Machine-learning estimates, not calculations

cubic TmAu(100)/tetragonal Ba₄Sb₂O(001) / surrogate r²SCAN+rVV10 (remark: this method failed a lab check: work of separation) / work of separation 1.2 J/m²
Hf(0001) on B-ended MgB2(0001) (aluminium diboride structure) / surrogate r²SCAN+rVV10 (remark: this method has passed no lab check, and failed one on pairs that react) / work of separation 7.7 J/m²
body-centered cubic lithium(110)/cubic ruthenium aluminide (111) / surrogate r²SCAN+rVV10 / work of separation 2.9 J/m²
rhombohedral bismuth(011̄5)/orthorhombic dimolybdenum carbide (010) / surrogate r²SCAN+rVV10 / work of separation 2.2 J/m²